compound; theory; remark; unrelaxed W_sep [J/m2]
Ga3Pt on amorphous SiO2; ML-DFT (r2SCAN); a learned potential made the glass; 0.14